Surrogate-model predictions for real and hypothetical materials (not simulated directly)

When LaV2ZnGa (P4/nmm) is calculated with ML-r²SCAN, the ⟨ε_2^inter⟩ (800–2500 nm) is 33.0.
When Al2MnSn2 (C2/m) is calculated with ML-r²SCAN, the ⟨ε_2^inter⟩ (800–2500 nm) is 66.5.